Estimated by a model fitted to DFT

## monoclinic ZrO2 [P21/c], complex of a C_i interstitial and interstitial hydrogen
ML-predicted HSE06 results
equilibrium binding energy at the conduction band's bottom: 0.22 eV

## monoclinic HfO2, substitutional In on the Hf site with Li occupying one Hf site as its nearest neighbour
surrogate HSE06 results
remark: shallow levels aren't counted
transition level above valence band (+1/0): 0.52 eV

## rutile SnO2 [P42/mnm], vacant O site in the first coordination shell of an extra Fe atom between lattice sites
surrogate HSE06 results
remark: shallow levels aren't counted
transition level for +2/+1 relative to the VBM: 2.23 eV

## wurtzite AlN, Ag on interstitial sites with charge 0
ML-estimated r2SCAN results
migration barrier: 0.6 eV